Machine-learning estimates, not calculations

ML-HSE06 hybrid DFT predicts that Cl on O's site next to P on O's site in alpha-SnO [P4/nmm] has a pair binding energy for p-type limit, E_F = E_v (positive = bound) of 0.36 eV.

estimated HSE06 hybrid DFT gives a defect pair of arsenic incorporated on the gallium sublattice and the oxygen interstitial (As(Ga)–O(i)) in gallium nitride GaN a pair binding energy for As(Ga)^{0} + O(i)^{0} → (As(Ga)-O(i))^{0} (positive = bound) of 2.18 eV.

ML-estimated HSE06 hybrid DFT gives Ge on Sr's site next to W on Sr's site in tetragonal SrTiO3 [I4/mcm] a pair binding energy for Ge(Sr)^{0} + W(Sr)^{+1} → (Ge(Sr)-W(Sr))^{+1} (positive = bound) of 0.4 eV.

ML-estimated HSE06 hybrid DFT predicts that Ge(i) diffusion in aluminum nitride AlN (2- charge state) has a migration barrier of 1.7 eV.